Calculated results with some random noise added

| Formula | Symmetry | Case | Theory | Remark | Result |
|---|---|---|---|---|---|
| monoclinic HfO2 | P21/c | Si-Sr pair (Si_Hf–Sr_Hf) | approximate DFT-HSE06 | some electrons of Si_Hf–Sr_Hf(-4) may be the host's own; some electrons of Si_Hf(-2) may be the host's own | E_bind (Si_Hf²⁻ + Sr_Hf²⁻ -> (Si_Hf–Sr_Hf)⁴⁻, positive if bound) -0.24 eV |
| 4H-CSi | P63mc | O-Sc pair (O_C–Sc_Si) | approximate DFT-HSE06 | - | E_bind (O_C⁰ + Sc_Si⁻ -> (O_C–Sc_Si)⁻, positive if bound) 1.69 eV |